| crystal | space group | system | method | remark | result |
|---|---|---|---|---|---|
| Ga₀.₄₈Al₀.₄₃Si₀.₀₉O₁.₅₅ glass | - | - | ML-r²SCAN with HSE06's shift | a learned potential made the glass; this method failed a lab check | predicted Tauc gap 4.16 eV |
| Cr(110)–LiGaO₂(010) (β-NaFeO2 type) interface | - | - | ML-r²SCAN+rVV10 with HSE06 band edges | - | barrier height Φ_Bn 0.96 eV |
| Pd₂Si(101̄0) (P6̄2m)/CaTe(100) (Fm3̄m) interface | - | - | ML-r²SCAN+rVV10 | this method failed a lab check | interface separation energy 1.08 J/m2 |
| Sr2Ca2Be2CrWO12 | P-1 | (010) surface | ML-DFT-r2SCAN | - | ionization potential 6.09 eV |